The numbers that follow are not calculations or measurements: all are machine-learned estimates of what the specified method would give. Some random noise has been added.

Our surrogate HSE06 estimate of the interstitial trapping energy (energy before capture minus energy after, neutral charge states throughout) for interstitial Pt bound to a monovacancy with two C substituted in its first shell in Ge (Fd-3m) is about 3.8 eV.
Within surrogate HSE06, the pair binding energy for the 1NN complex of W at an interstitial site with a single Sc interstitial in Cu2O (Pn-3m) (remark: all defects neutral) comes to 2.5 eV.
Method: surrogate r2SCAN; property: impurity-modified work of separation; structure: the Au(001)/YF3(111) (β-YF3 structure) interface after the addition of Cl at 0.13 monolayer coverage (remark: not checked against measurements); value: 0.19 J/m2.
In this work, the work of adhesion (energy per area to part the interface into relaxed surfaces, leaving the impurity where the energy is lower) for V(110) on orthorhombic perovskite-type LaInO3(100) with 8.5 atoms of B per square nanometre trapped beneath the film (remark: this method failed a lab check: a work of adhesion's change between two substrates) at the surrogate r2SCAN+rVV10 level is 2.4 J/m².
Next is Pd(111) in contact with PdCoO2(01-12) (delafossite structure) across an interface containing S at 9.7 atoms per nm² (remark: this method has passed no lab check, and failed one on pairs that react), where surrogate r2SCAN+rVV10 puts the relaxed work of separation (cost per unit area of detaching the film, with the impurity on the more favourable face) at 0.9 J/m².
We consider a pair of adjacent defects in Si comprising Pd at an interstitial site and substitutional Mg, for which the surrogate HSE06 defect binding energy (pair and separate parts all uncharged, positive means bound) is 2.16 eV.
Method: surrogate HSE06; property: neutral-pair binding energy; structure: a complex of La at a site normally held by Te and a single Hf adatom at nearest-neighbour separation in monolayer MoTe2; value: about 0.12 eV.
Entry for the CoAl (CsCl type)/Si(001) interface with a single Nb interstitial (remark: an idealized interface): surrogate r2SCAN dopant segregation energy (positive if the dopant prefers the semiconductor interior to every interface site) = -2.4 eV.
Within surrogate HSE06, the binding energy for the 1NN complex of Cl occupying one O site with Si occupying one La site in LaAlO3 (R-3c) (remark: all defects neutral) comes to 2.1 eV.
Estimated relaxed separation energy per unit area for Mn5Si3-type Ti5Si3(10-10) coated with Ag(111), with a sheet density of 1.1e15 H atoms per cm² at the boundary (remark: not checked against measurements) (surrogate r2SCAN): about 1.2 J/m².
The surrogate HSE06 result for the sequential binding energy (energy with which the preformed neutral cluster holds one further neutral interstitial) of Ge (Fd-3m) containing an interstitial Ti atom attached to the Si2V complex is 3.67 eV.
